Surrogate-model predictions

At the ML-r2SCAN+rVV10 level, rhombohedral NaTmS₂ (0001) with a tetragonal TaAs (103) overlayer (remark: this method failed a lab check: work of separation) shows a work of separation of 0.31 J/m².
According to ML-r2SCAN+rVV10, cubic LuRh₂ (100) with a cubic LaSb (100) overlayer has a work of separation of 2.12 J/m².
At the ML-r2SCAN+rVV10 level, cubic CdSe (100) with a monoclinic CuAl (001) overlayer (remark: this method failed a lab check: work of separation) shows a work of separation of 1.21 J/m².
According to ML-r2SCAN+rVV10, cubic ErAs (100) with a rhombohedral Ni₃Se₂ (01-12) overlayer has a work of separation of 0.88 J/m².
At the ML-r2SCAN+rVV10 level, monoclinic Cu₂GeSe₃ (010) with a cubic YPt₃ (110) overlayer (remark: this method failed a lab check: work of separation) shows a work of separation of 2.47 J/m².
At the ML-r2SCAN+rVV10 level, orthorhombic YAlO₃ (110) with a trigonal PbSb₂O₆ (11-20) overlayer shows a work of separation of 2.3 J/m².
According to ML-r2SCAN+rVV10, orthorhombic YGe₃ (021) with a hexagonal PdTe (10-10) overlayer has a work of separation of 1.19 J/m².
At the ML-r2SCAN+rVV10 level, Pm-3m FeRh(110) on Cmmm Ta5B6(111) shows a work of separation of 4.18 J/m².
According to ML-r2SCAN+rVV10, hexagonal TaSi₂ (10-10) with a tetragonal WSi₂ (101) overlayer has a work of separation of 3.45 J/m².
At the ML-r2SCAN+rVV10 level, P41212 Ti5Si4(001) on Fm-3m Rh(100) shows a work of separation of 5.41 J/m².
At the ML-r2SCAN+rVV10 level, rhombohedral PtCoO₂ (0001) with a TaN (10-10) [P-6m2] overlayer shows a work of separation of 4.09 J/m².
According to ML-r2SCAN+rVV10, cubic MgAg (110) with a tetragonal IrO₂ (110) overlayer has a work of separation of 3.29 J/m².
At the ML-r2SCAN+rVV10 level, P63/mmc PdTe(0001) on Pm-3m ThRh3(111) shows a work of separation of 2.5 J/m².
At the ML-r2SCAN+rVV10 level, hexagonal Ti₃Al (10-10) with a cubic Th (111) overlayer shows a work of separation of 2.84 J/m².
At the ML-r2SCAN+rVV10 level, hexagonal Ti₃Al (10-10) with a cubic Co (111) overlayer shows a work of separation of 4.51 J/m².
At the ML-r2SCAN+rVV10 level, SiO₂ (101) [I-42d] with a rhombohedral Fe₂O₃ (0001) overlayer shows a work of separation of 2 J/m².
According to ML-r2SCAN+rVV10, P63mc BeO(10-10) on P42/mmc PtS(101) has a work of separation of 0.38 J/m².
At the ML-r2SCAN+rVV10 level, cubic Fe (100) with a tetragonal Zr₅Te₄ (100) overlayer shows a work of separation of 1.94 J/m².
At the ML-r2SCAN+rVV10 level, cubic Ni (110) with a hexagonal NiAs (10-10) overlayer shows a work of separation of 3.58 J/m².
At the ML-r2SCAN+rVV10 level, orthorhombic CaSO₄ (100) with a hexagonal Sm (0001) overlayer (remark: this method failed a lab check: work of separation) shows a work of separation of 1.05 J/m².
At the ML-r2SCAN+rVV10 level, Sn(100) on CaO(110) (rock salt structure) (remark: this method failed a lab check: a work of adhesion's change between two substrates) shows a work of separation of 1.13 J/m².
According to ML-r2SCAN+rVV10, Pnma PtGe(001) on Pnma NiSi(111) has a work of separation of 2.88 J/m².
At the ML-r2SCAN+rVV10 level, trigonal MgBe₂N₂ (0001) with a tetragonal Ti₃Ge (101) overlayer (remark: this method failed a lab check: work of separation) shows a work of separation of 1.59 J/m².
According to ML-r2SCAN+rVV10, orthorhombic SrRuO₃ (010) with a cubic Ni₃Si (100) overlayer has a work of separation of 3.63 J/m².
At the ML-r2SCAN+rVV10 level, tetragonal AcOCl (001) with a cubic RbH (100) overlayer shows a work of separation of 0.21 J/m².
According to ML-r2SCAN+rVV10, Pmmn Cu3Sn(001) on Pm-3m TiTc(100) has a work of separation of 3.33 J/m².
According to ML-r2SCAN+rVV10, hexagonal MoC (10-10) with a cubic Mo (100) overlayer has a work of separation of 5.47 J/m².
According to ML-r2SCAN+rVV10, C2/m ZnV2O6(201) on R-3c Ga2O3(10-11) has a work of separation of 2 J/m².
According to ML-r2SCAN+rVV10, C2/m TaTe2(20-1) on R-3m B13C2(0001) has a work of separation of 1.19 J/m².
At the ML-r2SCAN+rVV10 level, tetragonal KrF₂ (112) with a tetragonal AgInS₂ (101) overlayer shows a work of separation of 1.1 J/m².
According to ML-r2SCAN+rVV10, cubic PbS (100) with a hexagonal SrCuAs (0001) overlayer has a work of separation of 0.7 J/m².
According to ML-r2SCAN+rVV10, cubic BaSnO₃ (100) with a tetragonal TaO₂ (110) overlayer (remark: this method failed a lab check: work of separation) has a work of separation of 2.52 J/m².